Learned estimates of DFT results for materials that may not exist:

Calculations on Ca6AgO8 [Fm-3m] with ML-r2SCAN yield an optical absorption per unit volume of a small spherical particle in water between 400 and 700 nm of 6.33 μm²/μm³.
Calculations on Ti5Cu [Cmmm] with ML-r2SCAN yield an optical absorption per unit volume of a small spherical particle in water between 400 and 700 nm of 14.9 μm²/μm³.
Calculations on LaSrCuSi3 [Fmmm] with ML-r2SCAN yield an optical absorption per unit volume of a small spherical particle in water between 400 and 700 nm of 12.2 μm²/μm³.
With ML-r2SCAN, we obtain for monoclinic V₄LaGe₂B₄ [#3] an optical absorption per unit volume of a small spherical particle in water between 400 and 700 nm of 12.4 μm²/μm³.
Calculations on Pr2Pd4InGe3 [P-4m2] with ML-r2SCAN yield an optical absorption per unit volume of a small spherical particle in water between 400 and 700 nm of 24.6 μm²/μm³.
With ML-r2SCAN, we obtain for tetragonal GaAgMg₆ [#139] an optical absorption per unit volume of a small spherical particle in water between 400 and 700 nm of 6.30 μm²/μm³.
With ML-r2SCAN, we obtain for Ta3Ti2V9Ru4 [P-3] an optical absorption per unit volume of a small spherical particle in water between 400 and 700 nm of 9.6 μm²/μm³.
Calculations on Ba2MgBi3Zn4 [P-4m2] with ML-r2SCAN yield an optical absorption per unit volume of a small spherical particle in water between 400 and 700 nm of 12.1 μm²/μm³.
Calculations on Ca3Si3Pd5Au5 [Pmmn] with ML-r2SCAN yield an optical absorption per unit volume of a small spherical particle in water between 400 and 700 nm of 24.0 μm²/μm³.
Calculations on orthorhombic NbTi₂C₃ [#71] with ML-r2SCAN yield an optical absorption per unit volume of a small spherical particle in water between 400 and 700 nm of 9.6 μm²/μm³.
Calculations on rhombohedral Y₂SbTe [#166] with ML-r2SCAN+rVV10 yield an optical absorption per unit volume of a small spherical particle in water between 400 and 700 nm of 10.6 μm²/μm³.
Calculations on SmPt2Zn3 [P6/mmm] with ML-r2SCAN yield an optical absorption per unit volume of a small spherical particle in water between 400 and 700 nm of 27.5 μm²/μm³.
With ML-r2SCAN, we obtain for La2Rh6SnAs [R-3] an optical absorption per unit volume of a small spherical particle in water between 400 and 700 nm of 15.0 μm²/μm³.
With ML-r2SCAN, we obtain for tetragonal Ni₅IrTa [#123] an optical absorption per unit volume of a small spherical particle in water between 400 and 700 nm of 9.5 μm²/μm³.
With ML-r2SCAN+rVV10, we obtain for tetragonal Sn₃PS₂ [#139] an optical absorption per unit volume of a small spherical particle in water between 400 and 700 nm of 9.1 μm²/μm³.
With ML-r2SCAN, we obtain for CuRh3N [Pm-3m] an optical absorption per unit volume of a small spherical particle in water between 400 and 700 nm of 15.7 μm²/μm³.